## Ba2MgZrS5 (Cmc2_1)
ML-r2SCAN+rVV10 results
electron effective mass: 0.7 m0

## Ta6Nb6Bi3RuO36 (C2)
ML-r2SCAN results
electron effective mass: 6 m0

## BaSnTeSe (P4/nmm)
ML-r2SCAN results
electron effective mass: 0.20 m0

## Cs2CuH4 (Pc)
ML-r2SCAN+rVV10 results
electron effective mass: 1.3 m0

## C12H12N2O3S (P-1)
ML-r2SCAN+rVV10 results
electron effective mass: 7 m0

## RbAgThSe3 (Cmcm)
ML-r2SCAN+rVV10 results
electron effective mass: 1.2 m0

## Sr3O4 (Pbam)
ML-r2SCAN results
electron effective mass: 0.8 m0

## Li2ZnSiTe4 (Pmn2_1)
ML-r2SCAN, without spin-orbit coupling, over all directions results
electron effective mass: 0.5 m0

## VSb3(NO4)6 (R3)
ML-r2SCAN+U results
electron effective mass: 9 m0

## B10H9BrO4S (P-1)
ML-r2SCAN+rVV10 results
electron effective mass: 5 m0

## Cd(IO3)2 (Pmn2_1)
ML-r2SCAN+rVV10 results
electron effective mass: 1.2 m0

## Cd2Pd3O8 (C222_1)
ML-r2SCAN results
electron effective mass: 1.7 m0